cubic Co1 Mo1 Ni2 [Fm-3m, #225] by ML-r2SCAN -> specific heat at constant volume at 298 K 0.343 J/(g K)
orthorhombic B2 Rh1 [Pmmn, #59] by ML-r2SCAN -> specific heat at constant volume at 298 K 0.406 J/(g K)
rhombohedral Hf3 K1 N9 Ti4 [R-3m, #166] by ML-r2SCAN -> specific heat at constant volume at 298 K 0.363 J/(g K)
orthorhombic Ga5 Zn1 [Cmmm, #65] by ML-r2SCAN -> specific heat at constant volume at 298 K 0.351 J/(g K)
lithium gallosilicate bromide sodalite (Li4Ga3Si3O12Br) by ML-r2SCAN -> specific heat at constant volume at 298 K 0.656 J/(g K)
ZnNi4O5 [Immm] by ML-r²SCAN+U -> specific heat at constant volume at 298 K 0.535 J/(g K)
orthorhombic Ag3 Br2 Cs4 F11 Mg3 [Cmc2_1, #36] by ML-r2SCAN -> specific heat at constant volume at 298 K 0.405 J/(g K)
orthorhombic Bi1 Ni1 S2 [Pnma, #62] by ML-r²SCAN+rVV10 -> specific heat at constant volume at 298 K 0.277 J/(g K)
tetragonal zinc diarsenide [I4_1/amd, #141] by ML-r2SCAN -> specific heat at constant volume at 298 K 0.328 J/(g K)
monoclinic Br1 La1 Se1 [P2_1/c, #14] by ML-r²SCAN+rVV10 -> specific heat at constant volume at 298 K 0.244 J/(g K)
monoclinic B2 Ba1 O8 Ti2 [P2/c, #13] by ML-r2SCAN -> specific heat at constant volume at 298 K 0.551 J/(g K)
CdMg2Te3 [C2/m] by ML-r2SCAN -> specific heat at constant volume at 298 K 0.266 J/(g K)
orthorhombic O14 Ra3 Sr3 Ti4 [I2_12_12_1, #24] by ML-r2SCAN -> specific heat at constant volume at 298 K 0.367 J/(g K)
LiSr3NbO6 [R-3c] by ML-r2SCAN -> specific heat at constant volume at 298 K 0.499 J/(g K)
Ga4Te3Se3O24 [R-3] by ML-r2SCAN -> specific heat at constant volume at 298 K 0.473 J/(g K)
hexagonal Nb2 S6 Ti1 [P6_3/mcm, #193] by ML-r2SCAN -> specific heat at constant volume at 298 K 0.465 J/(g K)